Estimates from a network trained on simulations for real and hypothetical materials (not first-principles results):

At the ML-r²SCAN+rVV10 level, BaSrBeP₂ (space group #36) (at 300 K) shows an isotopically pure lattice thermal conductivity of 2.91 W/(m K).
According to ML-r²SCAN+U, AlNbW2O8 (space group P2/c) (remark: without LO-TO splitting) has a top optical phonon of 829 cm-1.